Predictions of a model fitted to DFT for known or invented materials:

1. YPd3 on top of AlN(0001): ML-r2SCAN with HSE06 band edges (remark: this method failed a lab check) E_c − E_F at the interface 2.8 eV
2. Mo(110) on a fluorite-structured CaF2(110) substrate: ML-r2SCAN+rVV10 (remark: this method failed a lab check) ideal work of separation (W_sep) 0.7 J/m2
3. a-As0.17Te0.18Se0.65: ML-r2SCAN+D3 (remark: a learned potential made the glass) predicted E_gap (excl. tail states) 1.4 eV
4. amorphous Hf81Zr13Ge6 oxide: ML-r2SCAN+rVV10 (remark: a learned potential made the glass) energy of formation ΔE_f -3.6 eV atom⁻¹
5. Ba3Zn6Ga6Ir2Pt14 (I-4m2): ML-DFT-r2SCAN shear modulus 49 GPa
6. Sb (P63/mmc), dilute Mg solute: ML-DFT-r2SCAN enthalpy of dissolution of the solute from its elemental form -0.1 eV
7. Ca3Ni2S7 (Cmc21, orthorhombic), (010) surface plane: ML-DFT-r2SCAN surface energy γ 0.5 J/m2
8. SiP2O7 (Pa-3, cubic), Al at the Si position: an ML model of the study of a defect (r2SCAN, against HSE06's band edges, with one trapped carrier's self-interaction removed) (remark: further charges may be stable) defect formation energy (DFE) with E_F at the center of the band gap, under defect-favoring growth conditions -0.8 eV
9. Li3Na(SeO4)2 (P-3m1): ML-DFT-HSE06 ε_inf 2.5
10. MgPd5S (P4/mmm, tetragonal): ML-DFT-HSE06 predicted E_gap 0.0 eV
11. Sn(100) on La2SiO5(100) (X1 oxyorthosilicate structure): ML-r2SCAN+rVV10 with HSE06 band edges E_c − E_F at the interface 2.6 eV
12. amorphous Si37Ga38H15N10 at 2.369 g/cm³: ML-r2SCAN+rVV10 (remark: a learned potential made the glass) E 110 GPa
13. HfO2 covered by Ru3Pb: ML-DFT-r2SCAN (remark: a learned potential made the glass) unrelaxed work of separation 0.4 J/m2
14. a-Ba0.59Sc0.41O1.205: ML-DFT-r2SCAN (remark: a learned potential made the glass) zero-frequency dielectric constant 17
15. PdPt2Se4 (Fd-3m), (311) surface: an ML model of the study of adsorption in HSE06 (starting from r2SCAN's structures) energy of adsorption of CO from the Heyd–Scuseria–Ernzerhof (HSE06) functional -1.3 eV
16. Fe0.78La0.15Zn0.07 amorphous alloy: ML-DFT-r2SCAN (remark: a learned potential made the glass; the modulus is about 15% above a fully relaxed glass's) E 81 GPa